Estimated by a model fitted to DFT

Calculations on O on P's site next to Sr on In's site in zinc-blende InP [F-43m] with ML-estimated HSE06 yield a fixed-charge binding energy (q = 0) of 1.35 eV. Calculations on the Mn_i defect adjacent to one Sr atom in place of a host Hf atom in m-HfO2 with surrogate HSE06 yield a reaction energy gain for Sr_Hf(-2) + Mn_i(+2) → Sr_Hf–Mn_i(0) of 1.41 eV. Calculations on a C_i interstitial paired with a Co_i interstitial in silicon with surrogate HSE06 yield a neutral binding energy of 1.56 eV. With ML-estimated HSE06, we obtain for substitutional Ta on the In sublattice next to a N atom at an interstitial site in bixbyite In2O3 a binding energy (positive if they attract) (Fermi level at mid-gap) of -0.12 eV. With ML-predicted HSE06, we obtain for the Y_Al-Zr_Al pair in α-Al2O3 a binding energy at E_F = the conduction band's bottom of 0.97 eV. Calculations on Lu occupying one Zn site and the N_Te substitutional defect side by side in zinc-blende ZnTe with ML-HSE06 yield a binding energy at E_F = the conduction band's bottom of 0.65 eV. Calculations on a complex of Ge in place of one Si atom and interstitial C in alpha-quartz SiO2 [P3221] with surrogate HSE06 yield a pair binding energy for a Fermi level at mid-gap of 0.55 eV. Calculations on substitutional Li on the Zr site directly beside one C atom in place of a host O atom in monoclinic ZrO2 with surrogate HSE06 yield a binding energy for all-neutral constituents of 7.8 eV. Calculations on a complex of Ge at a site normally held by Ca and Ge at a site normally held by Ca at nearest-neighbour separation in fluorite CaF2 with estimated HSE06 yield a defect-pair binding energy for Ge_Ca(0) + Ge_Ca(0) → Ge_Ca–Ge_Ca(0) of 1.11 eV. Calculations on a missing Ge atom paired with a Mn interstitial in germanium with ML-estimated HSE06 yield a binding energy in the neutral charge state of 2.86 eV. Calculations on Sr on the Ge sublattice with Zr on the Ge sublattice as its nearest neighbour in quartz-type GeO2 with ML-estimated HSE06 yield a binding energy (positive if they attract) (Sr_Ge(-2) + Zr_Ge(0) → Sr_Ge–Zr_Ge(-2)) of 0.16 eV. Calculations on an empty Al lattice site immediately neighbouring a single Al vacancy in wurtzite AlN [P63mc] with ML-predicted HSE06 yield a Fermi-level-dependent binding energy at the conduction band's bottom of -2.89 eV. Calculations on the N_O-F_i complex in HfZrO4 [Pc] (an ordered alloy) with estimated HSE06 yield a pair binding energy (N_O(+5) + F_i(0) → N_O–F_i(+5)) of 1.47 eV. With ML-predicted HSE06, we obtain for the Hf_La substitutional defect paired with a single Cl atom replacing O at nearest-neighbour distance in rhombohedral perovskite LaAlO3 a pair binding energy at total charge 0 of 0.46 eV. Calculations on an extra, interstitial copper atom beside indium on the boron site in cubic BAs [F-43m] with estimated HSE06 yield a charge-neutral pair binding energy of 0.18 eV. With estimated HSE06, we obtain for C on Mg's site next to Ga on Mg's site in rock-salt MgO a binding energy in the neutral charge state of 1.69 eV. Calculations on the nearest-neighbour pair of a single S atom replacing N and substitutional La on the B site in cubic BN with ML-HSE06 yield a binding energy (positive if they attract) (La_B(0) + S_N(+1) + e⁻ → La_B–S_N(0)) of 0.09 eV. Calculations on the S_O-Sr_In complex in InGaZnO4 [P2/m] (an ordered alloy) with estimated HSE06 yield a binding energy of the neutral pair of 0.91 eV. With surrogate HSE06, we obtain for a pair made of H replacing Ge and vanadium replacing Si in zinc-blende SiGe [No. 216] (ordered mixed crystal) a complex binding energy for Fermi energy at the conduction band edge (> 0 is attractive) of 0.81 eV. With ML-HSE06, we obtain for the nearest-neighbour pair of an interstitial Co atom and substitutional Fe on the Ga site in β-Ga2O3 an energy gain upon Fe_Ga(0) + Co_i(+1) → Fe_Ga–Co_i(+1) of 0.18 eV. Calculations on the Te_O-V_O complex in bixbyite Y2O3 with ML-estimated HSE06 yield a pair binding energy for a Fermi level at mid-gap of 1.37 eV. Calculations on Sc occupying one Si site paired with the Te-on-Si substitution at nearest-neighbour distance in 4H-SiC [P63mc] with ML-HSE06 yield a fixed-charge binding energy for Sc_Si(-1) + Te_Si(+2) → Sc_Si–Te_Si(+1) of 0.9 eV. Calculations on gallium in place of one titanium atom next to sodium in place of one titanium atom in rutile TiO2 with ML-predicted HSE06 yield a binding energy (positive if they attract) (Ga_Ti(-1) + Na_Ti(-1) → Ga_Ti–Na_Ti(-2)) of 0.29 eV. Calculations on Ca at a site normally held by C adjacent to O occupying one C site in diamond with estimated HSE06 yield a binding energy (attraction positive) for Ca_C(0) + O_C(+1) → Ca_C–O_C(+1) of 5.25 eV.